YNiCuAl in R3m by ML-r²SCAN -> ρ_0λ along the best axis 9 ×10⁻¹⁶ Ω m²
MnScSn in I4/mmm by ML-r²SCAN -> ρ_0λ along the best axis 23 ×10⁻¹⁶ Ω m²
Ni3Pt4Al2 in C2/m by ML-r²SCAN -> ρ_0λ along the best axis 11 ×10⁻¹⁶ Ω m²
FeAg2Al8 in Immm by ML-r²SCAN -> ρ_0λ along the best axis 17 ×10⁻¹⁶ Ω m²
Rh3Li in P6_3/mmc by ML-r²SCAN -> ρ_0λ along the best axis 5.2 ×10⁻¹⁶ Ω m²
Ag4Au3Li in Immm by ML-r²SCAN -> ρ_0λ along the best axis 10 ×10⁻¹⁶ Ω m²
Cu3Sn4Ir2Au in P-3m1 by ML-r²SCAN -> ρ_0λ along the best axis 11 ×10⁻¹⁶ Ω m²
Au3TlNi in Cmcm by ML-r²SCAN -> ρ_0λ along the best axis 14 ×10⁻¹⁶ Ω m²
NbCu3 in Pmmn by ML-r²SCAN -> ρ_0λ along the best axis 14 ×10⁻¹⁶ Ω m²
Ba8ZrTiIr6S24 in R-3m by ML-r²SCAN -> ρ_0λ along the best axis 69 ×10⁻¹⁶ Ω m²
Sc3CoIn2 in P4/mmm by ML-r²SCAN -> ρ_0λ along the best axis 16 ×10⁻¹⁶ Ω m²
La6SiSb2Se3 in C2/m by ML-r2SCAN+rVV10 -> ρ_0λ along the best axis 27 ×10⁻¹⁶ Ω m²